{"formula": "RuSi2", "sg": "I4/mmm", "case": "(103) surface", "xc": "ML-r2SCAN meta-GGA", "work function [eV]": 4.87}
{"formula": "face-centered cubic gold", "case": "barium dissolved at low concentration", "xc": "ML-r2SCAN meta-GGA", "heat of solution from its element [eV]": -0.27}
{"formula": "BiAl₀.₇₅Sc₀.₂₅O₃/BiAl₀.₅Ga₀.₅O₃, coherently strained to (001)-oriented LaAlO₃", "xc": "an ML model of a dielectric-dependent hybrid + spin-orbit coupling", "remark": "this method failed a lab check", "electron barrier from the first layer into the second [eV]": -0.02}
{"formula": "ScSn₂/ZnO(0001̄) metal-semiconductor junction", "xc": "ML-r²SCAN with HSE06 band edges", "remark": "this method failed a lab check", "electron barrier [eV]": 0.17}